# Estimates from a network trained on simulations for real and hypothetical materials

ML-DFT-r2SCAN predicts that IH4GeCO4 (space group Pna21) has a bulk modulus B0 of 14.0 GPa. ML-DFT-r2SCAN gives InMo3N5 (space group P63/mmc, no. 194) a modulus of rigidity (G) of 87 GPa. ML-DFT-r2SCAN predicts that FeLa (space group P213, no. 198) (remark: without LO-TO splitting) has a highest-frequency Γ mode without LO–TO splitting of 206 cm-1. ML-r²SCAN with HSE06's shift predicts that non-crystalline Ge32Te52Se16 (remark: a learned potential made the glass; this method failed a lab check) has an estimated Tauc bandgap Eg of 0.65 eV. ML-r²SCAN with hybrid band edges gives Zr0.9Sr0.1O1.9/Si (remark: a learned potential made the glass; this method failed a lab check) a conduction band offset (barrier for electrons) of 1.25 eV. ML-r²SCAN+rVV10 predicts that the (20-1) face of Zn(BF4)2 (space group C2/m, no. 12) has an ionization potential (IP) of 10.27 eV. ML-r²SCAN+rVV10 predicts that CuZn2GaSe4 (space group I-42m, no. 121) has a direction-averaged coefficient of linear thermal expansion (CLTE) at 300 K of 8.5 10⁻⁶/K. ML-r²SCAN+rVV10 predicts that C13H12CuN3Ra3 (space group P-1) has a bulk modulus B0 of 21.3 GPa. ML-DFT-r2SCAN gives Zr3Si2 on a 4H-SiC (0001) substrate a specific interfacial energy of 1.83 J m-2. ML-r²SCAN+rVV10, from the Fermi surface predicts that Sn2Sb3 (space group P-3m1, no. 164) has an average unscreened plasma frequency of 5.18 eV. ML-HSE06+D3 gives CuB2AsSe2 (space group Cm, no. 8) a formation energy of -0.09 eV atom⁻¹. an ML model of a dielectric-dependent hybrid with spin–orbit coupling gives Ca0.5Pb0.5TiO3/SrZrO3 on KTa0.5Nb0.5O3(001) (remark: this method failed a lab check) a conduction-band edge of SrZrO3 above that of Ca0.5Pb0.5TiO3 of 1.78 eV. ML-DFT-PBEsol predicts that RbNaZr4Al6O18 (space group P3121) has a modulus of rigidity (G) of 41.3 GPa. ML-r²SCAN+rVV10 predicts that a CoAl2O4 (110)/NaLuS2 (10-14) stack (remark: this method failed a lab check) has a work of separation of 0.94 J m-2. ML-DFT-r2SCAN predicts that CaSi on a BAs (001) substrate has a specific interfacial energy of -0.25 J m-2. an ML model of the study of adsorption in HSE06 (starting from r²SCAN's structures) predicts that the (001) surface of Ba2HfO4 (space group P42/ncm) has a hybrid-DFT (HSE06) adsorption energy for *F of 0.87 eV. ML-DFT-r2SCAN gives Ba2Sr3Mg5Zn10Se20 (space group Pmm2, no. 25) a r2SCAN electronic dielectric constant of 5.66. ML-DFT-r2SCAN gives Lu on a ZnO (0001) substrate a specific interfacial energy of -7.10 J m-2. ML-DFT-r2SCAN predicts that a neutral Te vacancy defect in Sc5Te8 (space group C2/m, no. 12) (Te-rich) has a defect formation enthalpy ΔHf of 1.10 eV. ML-r²SCAN+rVV10 gives the Ce (001)/C49-type TiSi2 (111) interface (remark: this method failed a lab check) a work of separation of 2.89 J m-2. ML-DFT-r2SCAN gives Zn3Mo3WAu4 (space group P2/m, no. 10) a bulk modulus B0 of 170 GPa. ML-r²SCAN with HSE06 band edges predicts that a H interstitial defect in Sr2BiV3O11 (space group P-1, no. 2) (in the growth that favours it most) (remark: further charges may be stable) has a midgap formation energy of 0.17 eV. ML-r²SCAN+rVV10 gives non-crystalline 38.8Al2O3·45CaO·16.3La2O3 (remark: a learned potential made the glass) a modulus of elasticity in tension of 92 GPa. an ML model of the study of adsorption in HSE06 (starting from r²SCAN's structures) gives the (011) face of AgBiZrS4 (space group Imma, no. 74) an E_ads of CO (HSE06) of -0.44 eV. ML-DFT-r2SCAN predicts that Pb-doped Rh at 550 K has a Gibbs free energy of grain boundary segregation of -0.89 eV. ML-HSE06 with spin–orbit coupling gives Ge0.9375Sn0.0625/InP, coherently strained to (001)-oriented InP (remark: this method failed a lab check) a valence-band edge of Ge0.9375Sn0.0625 above that of InP of 1.06 eV. ML-r²SCAN+rVV10 with HSE06 band edges predicts that a N atom occupying an O lattice site in Ca4Bi2O (space group I4/mmm, no. 139) (in the growth that favours it most) (remark: further charges may be stable) has a midgap formation energy of -0.42 eV. ML-DFT-HSE06 gives non-crystalline Ge10As40Se11S39 (remark: a learned potential made the glass) an estimated electronic band gap ignoring tail states of 2.42 eV. ML-r²SCAN+rVV10 predicts that a Sb (0001) contact to WSSe monolayer (S side down) has an unrelaxed work of separation W_sep of 0.25 J m-2. ML-DFT-r2SCAN predicts that the (110) surface of MgGeO2 (space group Cmmm) has an ionization potential (IP) of 4.99 eV. ML-DFT-r2SCAN predicts that the NbTa/HfO2 interface (remark: a learned potential made the glass; this method failed a lab check) has an EWF of 3.74 eV. ML-r²SCAN with HSE06 band edges gives ZrGa on AlN(10-10) (remark: this method failed a lab check) a φBn of 2.51 eV.